ML estimates for possibly hypothetical materials:

We ran ML-r2SCAN+rVV10 on SSeW (P63mc) (for T = 300 K) and found that its frequency below which phonons contribute 90% of κL is 123 1/cm.